Estimates for ideal, clean interfaces

Fm-3m Rh2P(110) on I4/mmm TiAl3(112)
functional: surrogate r²SCAN+rVV10
work of separation: 3.53 J/m²

Fd-3m TiW(110) [bcc (110)] grown on P6_3/mmc samarium(0001)
functional: surrogate r²SCAN+rVV10
work of separation: 3.01 J/m²